Rough figures, taken from calculations and perturbed at random

According to approximate HSE06, Hf on Al's site next to a vacancy of O in θ-Al2O3 [C2/m] has an E$_{bind}$ (Hf$_{Al}^{1-}$ + Va$_{O}^{0}$ → (Hf$_{Al}$–Va$_{O}$)$^{1-}$, > 0 is attractive) of 1.34 eV.

At the approximate HSE06 level, Se on S's site next to a vacancy of Mo in 2H-MoS2 [P63/mmc] (remark: Se_S–v_Mo(-3) may not be converged; v_Mo(-3) may not be converged) shows an E$_{bind}$ (Fermi energy at the conduction band edge, > 0 is attractive) of -0.21 eV.

According to approximate HSE06, a substitutional lithium impurity at the zinc site paired with a substitutional nitrogen impurity at the oxygen site in OZn (remark: the host may rearrange around Li_Zn–N_O(+4); a level of Li_Zn(0) may be missing; Li_Zn probably holds its hole too weakly here; the host may rearrange around N_O(+3)) has an E$_{bind}$ (Li$_{Zn}^{0}$ + N$_{O}^{3+}$ + h⁺ → (Li$_{Zn}$–N$_{O}$)$^{4+}$, > 0 is attractive) of 3.01 eV.

According to approximate HSE06, a substitutional germanium impurity at the silicon site paired with a substitutional phosphorus impurity at the silicon site in β-N$_{4}$Si$_{3}$ has an E$_{bind}$ (neutral defects, > 0 is attractive) of -0.05 eV.